Note: every value here is a machine-learned estimate of the named method's result; none was calculated or measured. Some random noise has been added.

In the case of RuAl (110) on MnP-type NiGe (011) with 4.9e14 atoms/cm² of boron trapped beneath the film (remark: this method has passed no lab check, and failed one on pairs that react), the relaxed separation work (lower of the values for leaving the impurity on the film or on the substrate) from ML-estimated r²SCAN+rVV10 is about 3.2 J m⁻².
Using ML-estimated r2SCAN, we find that the work of separation (relaxed, with the impurity staying on whichever surface gives the lower energy) for an overlayer of Mo (110) on rock salt-type ZrN (110) with 7.9 chlorine atoms per square nanometre at the buried interface (remark: not checked against measurements) is about 0.35 J m⁻².
ML-estimated r²SCAN+rVV10 puts the relaxed work of adhesion for Pt (111) in contact with GeO₂ (110) (rutile type) across an interface containing 0.17 ML of nitrogen (remark: this method failed a lab check: a work of adhesion's change between two substrates) at 0.7 J m⁻².
For a film of Sn (100) on Ga-ended 211 MAX-type Ti₂GaC (0001) with a sheet density of 4.1e14 chlorine atoms per cm² at the interface (remark: this method has passed no lab check, and failed one on pairs that react), we find the ML-estimated r²SCAN+rVV10 relaxed interfacial work of separation to be 0.8 J m⁻².
Note on the Ru (0001)/delafossite-type PdCoO₂ (011̄2) boundary decorated with 1.0e15 nitrogen atoms per square centimetre (remark: this method has passed no lab check, and failed one on pairs that react): impurity-modified work of separation with ML-estimated r²SCAN+rVV10 is 1.71 J m⁻².
With exchange and correlation described by ML-estimated r²SCAN+rVV10, the impurity-modified work of separation for the Sn (100)/zircon-type ZrSiO₄ (100) stack with chlorine at an areal density of 10.1 nm^-2 between the layers (remark: this method failed a lab check: a work of adhesion's change between two substrates) is 0.4 J m⁻².
Entry for the Rh (001)/spinel-type ZnGa₂O₄ (001) boundary decorated with fluorine at a coverage of 2/3 ML (remark: not checked against measurements): ML-estimated r2SCAN work of separation after relaxation = 0.4 J m⁻².
For the Ta (110)/rock salt-type NaCl (001) boundary decorated with 5.8e14 atoms/cm² of chromium (remark: not checked against measurements), the relaxed work of separation (impurity left on the energetically preferred surface) expected from ML-estimated r2SCAN is about 0.5 J m⁻².
The ML-estimated r2SCAN prediction for the relaxed interfacial work of separation of HfO₂ (210) (polar orthorhombic hafnia type) covered first with 3.67 ML of fluorine and then with Tl (0001) (remark: not checked against measurements) is 1.1 J m⁻².
The ML-estimated r²SCAN+rVV10 number for the relaxed work of separation (impurity left on the energetically preferred surface) of the Sn (100)-on-Fe2P-type Pd₂Si (112̄1) interface carrying nitrogen at 1 monolayer coverage (remark: this method has passed no lab check, and failed one on pairs that react) is about 0.9 J m⁻².
For the film-substrate work of separation (including relaxation, with the impurity remaining on the surface where it is more stable) for a film of Sb (0001) on Nb-ended aluminium diboride-type NbB₂ (0001) with 12.9 atoms of fluorine per square nanometre at the interface (remark: this method has passed no lab check, and failed one on pairs that react), the ML-estimated r²SCAN+rVV10 value is about 0.4 J m⁻².
